Values estimated by a neural network for real and hypothetical materials

ML-r2SCAN meta-GGA run on a-Se-Ge-Te-Si (19 at.% Ge, 17 at.% Te and 9 at.% Si, balance Se) (remark: a learned potential made the glass) finished: dielectric constant κ (static) = 9.4
ML-r2SCAN+rVV10 with HSE06 band edges run on indium(101) coating on γ-LiAlO2-structured lithium aluminate (100) finished: electron barrier height = 2.12 eV
ML-r2SCAN meta-GGA run on Hf6Zn6N in Fd-3m finished: intrinsic resistivity at 300 K = 152 micro-ohm cm
ML-r2SCAN+rVV10 with HSE06 band edges run on potassium(110) coating on A-type sesquioxide-structured lanthanum oxide (0001) finished: electron barrier height = 0.78 eV
ML-r2SCAN with HSE06 band edges run on Ba2HfO4 in I4/mmm, Ti_Hf (remark: further charges may be stable) finished: donor level (+1/0) above Ev = 0.56 eV
ML-RPBE run on ZrMo2Ru2C(001) in P4/mmm finished: E_ads(H) from RPBE = -0.48 eV
ML-r2SCAN meta-GGA run on amorphous germanium tantalum oxide (Ge0.94Ta0.06O2.03) (remark: a learned potential made the glass) finished: predicted energy gap including band tails = 3.85 eV
ML-r2SCAN meta-GGA run on BiBSe3O9 in P-42m, at 300 K finished: phonon thermal conductivity of the isotopically pure crystal = 1.16 W/(m K)
ML-r2SCAN+rVV10 run on ZnMgGaSe3(010) in Cc finished: ionization potential (IP) = 5.67 eV
ML-r2SCAN+rVV10 run on B1 potassium fluoride finished: compression modulus = 36.7 GPa
ML-r2SCAN+rVV10 run on amorphous aluminum silicon oxide (Al0.88Si0.12O1.56) (remark: a learned potential made the glass) finished: elastic modulus (E) = 150 GPa
ML-HSE06 hybrid DFT run on Ga3LaN4 in P-43m, N_La (remark: further charges may be stable) finished: donor level (+1/0) above Ev = 1.35 eV
ML-r2SCAN+rVV10 with HSE06 band edges run on ZnIn3AsSe4 in R3m, Se_i, in the growth that favours it most (remark: further charges may be stable) finished: defect formation energy with EF halfway between the VBM and CBM = 1.62 eV
ML-HSE06 hybrid DFT run on KSeCN (potassium selenocyanate) in P21/c finished: ε∞ = 2.80
ML-r2SCAN meta-GGA run on Hf5MgN4 in R-3m finished: intrinsic resistivity at 300 K = 59 micro-ohm cm
ML-r2SCAN meta-GGA run on Co-B-Zr-Ti amorphous alloy (12 at.% B, 12 at.% Zr and 4 at.% Ti, balance Co) (remark: a learned potential made the glass) finished: mass density = 8.02 g/cm3
ML-r2SCAN+rVV10 with HSE06 band edges run on Pnma SrZrO3(001) on Pa-3 MgSe2(100) finished: valence-band offset (film minus the substrate) = -2.45 eV
ML-r2SCAN+rVV10 with HSE06 band edges run on cubic germanium(110)/hexagonal molybdenum disulfide (0001) heterojunction finished: valence-band offset (film minus the substrate) = 0.80 eV
ML-r2SCAN+U run on Hf3Mg2Zn4Sn3O18 in P-1, neutral V_O, O-rich finished: energy of formation = 4.52 eV
ML-r2SCAN meta-GGA run on Y4Pd3Pt9 in P-1 finished: intrinsic resistivity at 300 K = 43.3 micro-ohm cm
ML-r2SCAN meta-GGA run on Tb3Y2Bi6W3Cl3O24 in P21/c finished: compression modulus = 80 GPa
ML-r2SCAN meta-GGA run on La6TiAl2O2 in Cm finished: compression modulus = 54 GPa
ML-r2SCAN meta-GGA run on bcc elemental chromium, dilute Se impurity finished: enthalpy of dissolution of the solute from its elemental form = 1.61 eV
ML-r2SCAN meta-GGA run on LaMg11 in P6/mmm finished: plasma energy = 3.62 eV
ML-HSE06 hybrid DFT run on ordered Mg0.75Zn2.25As2 in I212121, Mn_Mg (remark: further charges may be stable) finished: acceptor level (0/-1) above Ev = 0.97 eV
ML-HSE06 hybrid DFT run on K40Cu7Sb16Au in C2/m, (31-2) surface, from the bulk band edges finished: ionization potential (IP) = 2.63 eV
ML-HSE06 hybrid DFT run on S12H8Cl4I2 in C2/c finished: predicted E_gap = 1.92 eV
ML-r2SCAN+rVV10 run on a-Ge-In (4 at.% In, balance Ge) (remark: a learned potential made the glass) finished: elastic modulus (E) = 77 GPa
ML-r2SCAN meta-GGA run on Cd3In8SnN4 in P2/c finished: predicted E_gap = 0.00 eV
ML-r2SCAN meta-GGA run on BaCa3Pt4Au2 in C2 finished: enthalpy of formation = -0.87 eV/atom
ML-r2SCAN meta-GGA run on amorphous silicon scandium oxide (Sc/(Si+Sc) = 0.42) (remark: a learned potential made the glass) finished: predicted energy gap including band tails = 4.30 eV
ML-r2SCAN meta-GGA run on Cr2N (chromium heminitride) in Pbcn finished: compression modulus = 151 GPa